Surrogate-model predictions

monoclinic HfO2 (P21/c), Te occupying one O site adjacent to one Ta atom in place of a host Hf atom
functional: ML-estimated HSE06
charge-neutral pair binding energy: 0.58 eV